# Output of a DFT surrogate (not calculations)

| crystal | space group | method | vibrational free energy at 50 K [meV/atom] |
|---|---|---|---|
| LiCa(SO4)F | P-1 | ML-r²SCAN+U | 84.1 |
| Rb7ThAlHF13 | Cc | ML-DFT-r2SCAN | 42.2 |
| Ga4Y2O9 | P-3c1 | ML-DFT-r2SCAN | 65.2 |
| Ba4Ga4SiO12 | Fd-3m | ML-r²SCAN+U | 61.2 |
| SrMgTi8O16 | P-1 | ML-r²SCAN+U | 68.9 |
| BaZnSnSe4 | P4/nbm | ML-r²SCAN+rVV10 | 22.8 |
| HgLa2O4 | Pnma | ML-DFT-r2SCAN | 46.3 |
| RbCaBr3 | Pnma | ML-r²SCAN+rVV10 | 16.3 |
| BiGe7 | P-43m | ML-DFT-r2SCAN | 28.9 |
| MgSe2 | Pa-3 | ML-DFT-r2SCAN | 31.2 |
| Sr2MgBi2 | P-3m1 | ML-r²SCAN+rVV10 | 17.5 |
| CdZr4(AsO4)6 | R-3 | ML-DFT-r2SCAN | 74.0 |